ML-r²SCAN+rVV10 with HSE06 band edges predicts that Sb(0001) on BaO-ended BaSnO3(001) (cubic perovskite structure) has an n-type Schottky barrier height of 0.62 eV.
ML-r²SCAN+rVV10 with HSE06 band edges gives the corundum-structured In2O3(0001)–Bi(0001) interface an n-type Schottky barrier height of -0.01 eV.
ML-r²SCAN+rVV10 with HSE06 band edges predicts that the Li3PO4(010)–Ag(001) interface has an n-type Schottky barrier height of 4.30 eV.
ML-r²SCAN+rVV10 with HSE06 band edges predicts that the Ti-terminated CaTiO3(010)–Sn(100) interface has an n-type Schottky barrier height of 0.35 eV.
ML-r²SCAN+rVV10 with HSE06 band edges predicts that the B2O3(01−11)–Sc(0001) interface has an n-type Schottky barrier height of 2.85 eV.
ML-r²SCAN+rVV10 with HSE06 band edges gives the AlF3(11−20)–RuAl(110) interface an n-type Schottky barrier height of 2.05 eV.
ML-r²SCAN+rVV10 with HSE06 band edges predicts that Ba(110) on Sr-ended SrHfO3(101) (orthorhombic perovskite structure) has an n-type Schottky barrier height of 1.21 eV.
ML-r²SCAN+rVV10 with HSE06 band edges gives the AlPO4(10−12)–Rh(001) interface an n-type Schottky barrier height of 3.21 eV.